Surrogate-model predictions

ZrGe(110) (Pnma)/GaN(11-20) (P6_3mc) by ML-predicted r2SCAN+rVV10 (remark: this method failed a lab check: work of separation) → work of separation 1.82 J/m²
Ni(111) on NiSi(111) (MnP structure) by ML-predicted r2SCAN+rVV10 (remark: this method has passed no lab check, and failed one on pairs that react) → work of separation 4.09 J/m²
FePd(101) (P4/mmm)/Si3N4(10-10) (P6_3/m) by ML-predicted r2SCAN+rVV10 (remark: this method failed a lab check: work of separation) → work of separation 2.46 J/m²
Mg(0001) (P6_3/mmc)/Nd2O3(0001) (P-3m1) by ML-predicted r2SCAN+rVV10 (remark: this method failed a lab check: work of separation) → work of separation 0.69 J/m²
CuS2(110) (Pa-3)/KErS2(10-14) (R-3m) by ML-predicted r2SCAN+rVV10 (remark: this method failed a lab check: work of separation) → work of separation 0.61 J/m²
YSi(010) (Cmcm)/Ru(0001) (P6_3/mmc) by ML-predicted r2SCAN+rVV10 → work of separation 3.01 J/m²
Nb2AlC(0001) (P6_3/mmc)/Sb2Te3(0001) (R-3m) by ML-predicted r2SCAN+rVV10 (remark: this method failed a lab check: work of separation) → work of separation 2.08 J/m²
AgCuS(010) (Cmcm)/InGaAs2(100) (P-4m2) [zincblende (110)] by ML-predicted r2SCAN+rVV10 → work of separation 0.71 J/m²
TiB2(10-12) (P6/mmm)/Li2Se(110) (Fm-3m) by ML-predicted r2SCAN+rVV10 (remark: this method failed a lab check: work of separation) → work of separation 1.23 J/m²
RuO2(101) (P4_2/mnm)/Ca2PI(0001) (R-3m) by ML-predicted r2SCAN+rVV10 (remark: this method failed a lab check: work of separation) → work of separation 0.38 J/m²
Zr5Te4(100) (I4/m)/Be(0001) (P6_3/mmc) by ML-predicted r2SCAN+rVV10 → work of separation 0.72 J/m²
tungsten carbide-type TaN(10−10)/NiAl(110) interface by ML-predicted r2SCAN+rVV10 (remark: this method has passed no lab check, and failed one on pairs that react) → work of separation 1.82 J/m²